Properties predicted by machine learning for materials that may not exist.

We ran ML-r2SCAN+rVV10 with HSE06 band edges on the ZrN(100)–ML GeSe interface (remark: this method failed a lab check) and found that its electron Schottky barrier is 0.27 eV. When the ZrSiTe–ML SnS interface is calculated with ML-r2SCAN+rVV10 with HSE06 band edges (remark: this method failed a lab check), the electron Schottky barrier is 1.72 eV. We ran ML-r2SCAN+rVV10 with HSE06 band edges on the TiTe2–ML BiOI interface (remark: this method failed a lab check) and found that its electron Schottky barrier is 0.18 eV. When the Ta(100)–ML WSi2N4 interface is calculated with ML-r2SCAN+rVV10 with HSE06 band edges (remark: this method failed a lab check), the electron Schottky barrier is 0.24 eV. We ran ML-r2SCAN+rVV10 with HSE06 band edges on the Tl(10-10)–ML PdS2 interface (remark: this method failed a lab check) and found that its electron Schottky barrier is 0.43 eV. When the Ag(100)–ML WSSe (S side down) interface is calculated with ML-r2SCAN+rVV10 with HSE06 band edges (remark: this method failed a lab check), the electron Schottky barrier is 0.39 eV. We ran ML-r2SCAN+rVV10 with HSE06 band edges on the Cr(110)–ML SnO interface (remark: this method failed a lab check) and found that its electron Schottky barrier is 1.68 eV. When monolayer PdS2 on Rh(100) is calculated with ML-r2SCAN+rVV10 with HSE06 band edges (remark: this method failed a lab check), the electron Schottky barrier is 0.78 eV. When the TiSe2–ML SnS interface is calculated with ML-r2SCAN+rVV10 with HSE06 band edges (remark: this method failed a lab check), the electron Schottky barrier is 1.88 eV. We ran ML-r2SCAN+rVV10 with HSE06 band edges on the Pd(110)–ML GeS interface (remark: this method failed a lab check) and found that its electron Schottky barrier is 1.14 eV. When monolayer PbI2 on CuZn(110) is calculated with ML-r2SCAN+rVV10 with HSE06 band edges (remark: this method failed a lab check), the electron Schottky barrier is 0.25 eV. When the Au(111)–ML arsenene interface is calculated with ML-r2SCAN+rVV10 with HSE06 band edges (remark: this method failed a lab check), the electron Schottky barrier is 0.71 eV.